Surrogate-model predictions

The Hf_Ga-Sn_Ga associate in GaN (gallium(III) nitride) was studied in ML-predicted HSE06 hybrid DFT, where its binding energy (isolated defects minus complex) for Hf_Ga[+] + Sn_Ga[+] + e⁻ ⇌ (Hf_Ga–Sn_Ga)[+] equals -0.33 eV.